ML estimates for real and hypothetical materials (not simulated directly):

When CaYAgTe2S (Cmcm) (at 300 K) is calculated with ML-r²SCAN+rVV10, the median mean free path of heat carriers is 16.8 nm.

We ran ML-DFT (r2SCAN) on Ni4MgLa2As3 (P-4m2, no. 115) and found that its Fermi-level density of states is 0.515 per eV per atom.

We ran ML-r²SCAN with spin–orbit coupling on Sc3Rb3PoSe5 (Cm, no. 8) and found that its SOC-induced conduction-band spin splitting is 0.1 meV.

When CuZnTiAs3O12 (R3c, no. 161) is calculated with ML-DFT (r2SCAN), the valence-band separation Ev1 − Ev2 within the VBM spin channel is 0.002 eV.